Machine-learning estimates, not calculations

When the tetragonal InPS4 (100)/monoclinic La2Si2O7 (001) interface is calculated with surrogate r2SCAN+rVV10, the work of separation is 1.44 J/m².

We ran surrogate r2SCAN+rVV10 on the cubic Cs2SnCl6 (110)/cubic GaSb (110) interface and found that its work of separation is 0.22 J/m².

We ran surrogate r2SCAN+rVV10 on the tetragonal PbTiO3 (210)/tetragonal CdSnAs2 (110) interface and found that its work of separation is 0.87 J/m².

We ran surrogate r2SCAN+rVV10 on the monoclinic Pt3Si (11-1)/cubic ZrO2 (111) interface (remark: this method failed a lab check: work of separation) and found that its work of separation is 1.09 J/m².

When the ReO3-type ScF3 (110)/cubic MgTe2 (110) interface is calculated with surrogate r2SCAN+rVV10, the work of separation is 0.92 J/m².

When the CrSi2-type TaGe2 (0001)/oP10-CrB4 (001) interface is calculated with surrogate r2SCAN+rVV10, the work of separation is 3.53 J/m².

We ran surrogate r2SCAN+rVV10 on the orthorhombic Au2O3 (100)/orthorhombic YCuS2 (100) interface and found that its work of separation is 2.76 J/m².

We ran surrogate r2SCAN+rVV10 on Cmc21 Ag2GeS3(100) on P-3m1 SrMg2Bi2(10-11) and found that its work of separation is 0.69 J/m².

When the tetragonal Zr2Ni (101)/tetragonal Hf3Te2 (001) interface is calculated with surrogate r2SCAN+rVV10, the work of separation is 1.36 J/m².

We ran surrogate r2SCAN+rVV10 on the face-centered cubic Ag (110)/β-ThCl4 (001) interface (remark: this method failed a lab check: work of separation) and found that its work of separation is 0.47 J/m².

We ran surrogate r2SCAN+rVV10 on Pd (111)/Ca-terminated CaZrO3 (010) (orthorhombic perovskite structure) (remark: this method failed a lab check: a work of adhesion's change between two substrates) and found that its work of separation is 1.24 J/m².

When Fd-3m LuRh2(111) on R-3c LaAlO3(0001) is calculated with surrogate r2SCAN+rVV10 (remark: this method failed a lab check: work of separation), the work of separation is 2 J/m².

When the monoclinic ScNbO4 (110)/sillenite-type Bi12SiO20 (110) interface is calculated with surrogate r2SCAN+rVV10, the work of separation is 1.1 J/m².

We ran surrogate r2SCAN+rVV10 on Ta (110)/PtCoO2 (11−20) (delafossite structure) (remark: this method has passed no lab check, and failed one on pairs that react) and found that its work of separation is 4.36 J/m².

When Fm-3m RbCl(100) on P21/c HfO2(11-1) is calculated with surrogate r2SCAN+rVV10, the work of separation is 0.48 J/m².

When Fd-3m Y2Ti2O7(110) on Cmcm Sr2Ta2O7(010) is calculated with surrogate r2SCAN+rVV10, the work of separation is 1.01 J/m².